Approximate values from a learned model for known or invented materials (not first-principles results)

Mo(111)/monolayer GaSe contact
functional: ML-r²SCAN+rVV10
Wad (unrelaxed): 2.38 J/m^2

monolayer α-In2Se3 (octahedral In down) on Mo(111)
functional: ML-r²SCAN+rVV10
Wad (unrelaxed): 4.28 J/m^2

Cu3Au(111)/monolayer MoTe2 contact
functional: ML-r²SCAN+rVV10
Wad (unrelaxed): 0.89 J/m^2

TaSe2/monolayer HfSe2 contact
functional: ML-r²SCAN+rVV10
Wad (unrelaxed): 0.26 J/m^2

IrO2(110)/monolayer SnSe2 contact
functional: ML-r²SCAN+rVV10
Wad (unrelaxed): 0.70 J/m^2

Pt3Sn(111)/monolayer PtTe2 contact
functional: ML-r²SCAN+rVV10
Wad (unrelaxed): 1.41 J/m^2

Re(10-10)/monolayer GaSe contact
functional: ML-r²SCAN+rVV10
Wad (unrelaxed): 2.01 J/m^2

In(101)/monolayer TiS3 contact
functional: ML-r²SCAN+rVV10
Wad (unrelaxed): 0.51 J/m^2

1T-TaSe2/monolayer BiOI contact
functional: ML-r²SCAN+rVV10
Wad (unrelaxed): 0.24 J/m^2

monolayer HfS2 on Tl(0001)
functional: ML-r²SCAN+rVV10
Wad (unrelaxed): 0.56 J/m^2

Sb(01-12)/monolayer phosphorene contact
functional: ML-r²SCAN+rVV10
Wad (unrelaxed): 0.40 J/m^2

monolayer BiOCl on CuZn(110)
functional: ML-r²SCAN+rVV10
Wad (unrelaxed): 0.29 J/m^2